Machine-learning estimates, not calculations

a film of orthorhombic TiGe₂ (111) on cubic TaC (100) was studied in ML-estimated r²SCAN+rVV10, where its work of separation equals 1.5 J/m².
Within ML-estimated r²SCAN+rVV10, a film of MAX-phase Zr₂InN (0001) on cubic TlBr (110) (remark: this method failed a lab check: work of separation) is found to have a work of separation of 1.6 J/m².
a film of chalcopyrite CuInTe₂ (110) on hexagonal BaNiO₃ (101̄0) was studied in ML-estimated r²SCAN+rVV10, where its work of separation equals 0.4 J/m².
Within ML-estimated r²SCAN+rVV10, a film of cubic Mo₃Si (110) on tetragonal BaTiO₃ (100) (remark: this method failed a lab check: work of separation) is found to have a work of separation of 2.7 J/m².